1. tetragonal Hf-Zr-Pd compound HfZr9Pd2 (space group No. 123): ML-r2SCAN meta-GGA plasma energy 3.22 eV